Estimates, from a fitted model

Columns: ML-estimated band gap [electron volts]; ML-estimated volume per atom V₀ [Å³]
MgCuSeF is 2.81 15.05
Mn8B5O15F is 4.66 10.70
Na4Hg(GeSe3)2 is 2.20 26.3
Ag2O3Pb is 1.15 15.18
MnNdBS4 is 2.32 19.80
Ba3Er2As4S16 (Pbcn) is 2.42 25.4
Y0.01Sr0.99Mn2As2 is 1.00 23.4
Na0.09Li0.36Ag0.5InTe2 is 1.13 32.6
SrTaTe2N is 0.65 24.7
La3Mo4ClO16 is 3.67 15.09
Lu0.05Gd0.95Ga3O6 is 4.82 11.85
Li3ZrIn9Te17 is 1.07 33.2
Nd0.95Gd0.05Al3B4O12 is 7.08 9.17
BrClO3 is 4.16 18.18
MnC2S0.5I1.5N2 is 3.67 23.3
As2Se2.25S0.75 is 1.94 25.4
ordered Sb0.25As0.75In is 0.20 29.3
LaKO4 is 4.48 15.97
LiSb3PbS5.99Se0.01 is 1.56 23.9
SrMgSF is 2.76 18.63
PbSe0.998I0.002 is 0.24 28.8
Rb0.01Na0.49GePb1.75S4 is 2.05 24.7
Zn5.75GaSn0.25O8 is 3.09 11.73
TiS0.8Se1.2 is 0.32 20.8